Crystal  Space group  Case  Functional  Remark  Result
amorphous Si<sub>22</sub>Al<sub>12.4</sub>Y<sub>4.3</sub>O<sub>46</sub>N<sub>15.3</sub>  -  -  ML-HSE06 hybrid DFT  a learned potential made the glass  predicted gap with tail states 4.6 eV
BeP2  P43212  (001) surface, from the bulk band edges  ML-r2SCAN meta-GGA  -  ionization energy 5.4 eV
amorphous germanium-antimony-selenium-sulfur (6 at.% Ge, 29 at.% Sb, 9 at.% Se and 56 at.% S)  -  -  ML-r2SCAN+rVV10  a learned potential made the glass  formation energy -0.2 eV/atom
Cs<sub>2</sub>Ac<sub>2</sub>NpS<sub>6</sub>  C2/m  -  ML-r2SCAN and r2SCAN+rVV10  -  static dielectric constant 10
HfZr<sub>3</sub>N<sub>2</sub>  Amm2  neutral nitrogen monovacancy (V<sub>N</sub>), N-rich growth conditions  ML-r2SCAN meta-GGA  -  formation energy 4.1 eV
Li<sub>7</sub>CeNd<sub>14</sub>Hf<sub>7</sub>H<sub>7</sub>O<sub>37</sub>  P-1  T/K = 300  ML-r2SCAN+U  -  isotopically pure lattice thermal conductivity 2.8 W/(m K)
Cs2PdIBr3  Amm2  -  ML-r2SCAN+rVV10  -  electron effective mass 0.9 electron masses
In<sub>x</sub>Al<sub>1−x</sub>As (x = 0.375)/Cd<sub>x</sub>Mg<sub>1−x</sub>Se (x = 0.4375) on a (001) InP substrate  -  -  ML-HSE06 + spin-orbit coupling  this method failed a lab check  electron barrier from the first layer into the second -0.3 eV
Na<sub>2</sub>Cr<sub>3</sub>Hf<sub>4</sub>Te<sub>3</sub>O<sub>24</sub>  P2<sub>1</sub>  -  ML-r2SCAN meta-GGA  -  static dielectric constant 17
P3S4  R-3m  P and S on each other's sites, charge: 0  ML-r2SCAN+rVV10  -  energy to exchange two nearby atoms 1.5 eV
amorphous Al56Y25As19 oxide  -  -  ML-r2SCAN meta-GGA  a learned potential made the glass  predicted gap with tail states 4.0 eV
TlAgCaF<sub>6</sub>  P-1  -  ML-PBEsol+U  -  static dielectric constant 9
MnNb<sub>2</sub>V<sub>2</sub>CrO<sub>12</sub>  P4nc  -  ML-r2SCAN+U  -  bulk modulus 225 GPa
Au(111) on Li2SiO3(100) (lithium metasilicate structure)  -  -  ML-r2SCAN+rVV10  this method failed a lab check  work of separation 0.5 J/m²
YPt<sub>2</sub> deposited on InP(100)  -  -  ML-r2SCAN meta-GGA  -  interface energy 0.2 J/m²
In<sub>0.4375</sub>Ga<sub>0.5625</sub>As<sub>0.4375</sub>Sb<sub>0.5625</sub>/AlAs<sub>1−x</sub>Sb<sub>x</sub> (x = 0.75) on a (001) InAs substrate  -  -  ML-HSE06 + spin-orbit coupling  this method failed a lab check  electron barrier from the first layer into the second 0.8 eV